Surrogate-model predictions

ML-r²SCAN+rVV10 gives C2/m NbSb2(001)/P-62m Pt2Ge(10-11) a work per unit area to separate the interface into two free surfaces of 3.06 J m⁻².
ML-r²SCAN+rVV10 gives P4_2/mnm TaO2(110)/Cmc2_1 SrBi2Ta2O9(110) (remark: this method failed a lab check: work of separation) a work per unit area to separate the interface into two free surfaces of 1.05 J m⁻².